Estimates for ideal, clean interfaces

When the P-3m1 CaCd2P2 (0001)/R-3m GeSb2Te4 (0001) interface is calculated with ML-estimated r²SCAN+rVV10, the ideal work of separation is 0.5 J/m².
When Pt (001) deposited on wolframite-structured ZnWO4 (010) is calculated with ML-estimated r²SCAN+rVV10 (remark: this method failed a lab check: a work of adhesion's change between two substrates), the ideal work of separation is 0.9 J/m².
When the Cmmm Nb5B6 (010)/I4/mmm NbGa3 (112) interface is calculated with ML-estimated r²SCAN+rVV10, the ideal work of separation is 3.9 J/m².
When the P4/mmm TaRu (101)/P4_2/nmc ZrO2 (101) interface is calculated with ML-estimated r²SCAN+rVV10 (remark: this method failed a lab check: work of separation), the ideal work of separation is 2.4 J/m².
When the R-3m CuRhO2 (01-12)/I4_1/amd ThCl4 (001) interface is calculated with ML-estimated r²SCAN+rVV10, the ideal work of separation is 1 J/m².
When R-3m CuAlO2(01-12) on Pm-3m PbTiO3(100) is calculated with ML-estimated r²SCAN+rVV10, the ideal work of separation is 1 J/m².
We ran ML-estimated r²SCAN+rVV10 on the Pmn2_1 WTe2 (001)/Fd-3m LaPt2 (111) interface and found that its ideal work of separation is 1.5 J/m².
When the P2_1/m ZrS3 (001)/F-43m ZnTe (100) interface is calculated with ML-estimated r²SCAN+rVV10, the ideal work of separation is 0.2 J/m².
We ran ML-estimated r²SCAN+rVV10 on the I4/mmm TiAl3 (001)/P6/mmm SrPd5 (0001) interface and found that its ideal work of separation is 5.1 J/m².
When Fd-3m YRh2(100) on P-3m1 CaMg2As2(0001) is calculated with ML-estimated r²SCAN+rVV10 (remark: this method failed a lab check: work of separation), the ideal work of separation is 2.1 J/m².
We ran ML-estimated r²SCAN+rVV10 on the Pm-3m MgAg (111)/Pm-3m NdHg (111) interface and found that its ideal work of separation is 1.9 J/m².
When the Fm-3m Au (100)/Pm-3m Ti3AlC (110) interface is calculated with ML-estimated r²SCAN+rVV10, the ideal work of separation is 4.4 J/m².